A fitted model's guesses for possibly hypothetical materials (not calculations).

formula; space group; system; functional; remark; transition level ε(0/+1) measured from the VBM [eV]
LaV3O9; P21/m; antisite vanadium on the La sublattice; ML-DD-RSH-CAM; further charges may be stable; 2.25